A machine-learned model estimated all of the following values to approximate the stated functional; they are not calculations or measurements. Some random noise has been added.

Question: For one Be atom in place of a host Ge atom directly beside substitutional N on the Si site in SiGe (F-43m) (remark: all defects neutral), what is the binding energy in estimated HSE06? Answer: 2.1 eV.
Estimated r2SCAN | InTaO4(010) (wolframite structure) coated with Ag(111), with B at 12.0 atoms per nm² at the boundary (remark: not checked against measurements) | impurity-modified work of separation | 0.7 J/m²
The estimated HSE06 result for the interstitial-to-cluster binding energy of the H interstitial trapped by the vacancy-centred Al2V cluster in silicon (remark: all defects neutral) is 2.20 eV.
System: interstitial Zr where Ti5Si3 meets Ge(110) (remark: an idealized interface); functional: estimated r2SCAN; energy of segregation (dopant at the optimal interface site minus dopant in the semiconductor): -4.1 eV.
Entry for Ge containing the Au interstitial attached to the dopant-decorated vacancy AsV (remark: all defects neutral): estimated HSE06 incremental interstitial binding energy = about 4.2 eV.
Note on Os(0001) in contact with Nb2O5(111) (B-type pentoxide structure) across an interface containing C impurities at 9.9e14 cm⁻² (remark: this method failed a lab check: a work of adhesion's change between two substrates): relaxed work of separation (impurity left on the energetically preferred surface) with estimated r2SCAN+rVV10 is 1.71 J/m².
Going by estimated HSE06, the binding energy (energy released when two neutral defects form a neutral pair) for a defect pair in silicon with Al at an interstitial site next to an extra S atom between lattice sites should be 1.19 eV.
The defect-pair binding energy for a defect pair in hafnon, HfSiO4 with a vacant Si site next to Cu occupying one Si site (remark: all defects neutral), according to estimated HSE06, is 1.5 eV.
We report the estimated r2SCAN+rVV10 work of adhesion (energy per area to part the interface into relaxed surfaces, leaving the impurity where the energy is lower) for a film of K(110) on MoC(10-11) (tungsten carbide structure) with an amount of O equivalent to 2.50 ML at the interface (remark: this method has passed no lab check, and failed one on pairs that react) as 2.4 J/m2.
